Approximate values from a learned model for materials that may not exist (not simulated directly):

ML-r²SCAN+rVV10 gives amorphous P26Ge10Te64 (remark: a learned potential made the glass) a mass density (ρ) of 5.0 g/cc. ML-r²SCAN gives ZnGaGe(121) surface (space group Pmm2, #25) a surface energy σ of 0.6 J m⁻².